{"formula": "amorphous Ge91Si9 oxide", "xc": "ML-r2SCAN with HSE06's shift", "remark": "a learned potential made the glass; this method failed a lab check", "optical constant n at 633 nm": 1.619}
{"formula": "a-Al0.48Hf0.3Si0.22Ox", "xc": "ML-r2SCAN with HSE06's shift", "remark": "a learned potential made the glass; this method failed a lab check", "optical constant n at 633 nm": 1.772}
{"formula": "amorphous lanthanum scandium oxynitride (La0.78Sc0.22O0.6N0.6)", "xc": "ML-r2SCAN with HSE06's shift", "remark": "a learned potential made the glass; this method failed a lab check", "optical constant n at 633 nm": 2.469}
{"formula": "a-Sn0.42Si0.38W0.2Ox", "xc": "ML-r2SCAN with HSE06's shift", "remark": "a learned potential made the glass; this method failed a lab check", "optical constant n at 633 nm": 1.780}
{"formula": "a-Ba0.35Zr0.25La0.22Si0.18Ox", "xc": "ML-r2SCAN with HSE06's shift", "remark": "a learned potential made the glass; this method failed a lab check", "optical constant n at 633 nm": 1.901}
{"formula": "a-TiZnOx (Ti:Zn = 92:8)", "xc": "ML-r2SCAN with HSE06's shift", "remark": "a learned potential made the glass; this method failed a lab check", "optical constant n at 633 nm": 2.421}
{"formula": "amorphous Si66B21Al13 oxide", "xc": "ML-r2SCAN with HSE06's shift", "remark": "a learned potential made the glass; this method failed a lab check", "optical constant n at 633 nm": 1.471}
{"formula": "amorphous strontium tantalum oxynitride (Sr0.75Ta0.25O1.255N0.08)", "xc": "ML-r2SCAN with HSE06's shift", "remark": "a learned potential made the glass; this method failed a lab check", "optical constant n at 633 nm": 1.884}
{"formula": "amorphous Hf57H43 at 2.238 g/cm³", "xc": "ML-r2SCAN with HSE06's shift", "remark": "a learned potential made the glass; this method failed a lab check", "optical constant n at 633 nm": 2.610}
{"formula": "a-Nb0.5Ti0.39W0.07Si0.04Ox", "xc": "ML-r2SCAN with HSE06's shift", "remark": "a learned potential made the glass; this method failed a lab check", "optical constant n at 633 nm": 2.204}
{"formula": "amorphous Al68Sn32 oxide", "xc": "ML-r2SCAN with HSE06's shift", "remark": "a learned potential made the glass; this method failed a lab check", "optical constant n at 633 nm": 1.827}
{"formula": "amorphous Fe71Ba17Zr12 oxide", "xc": "ML-r2SCAN with HSE06's shift", "remark": "a learned potential made the glass; this method failed a lab check", "optical constant n at 633 nm": 1.995}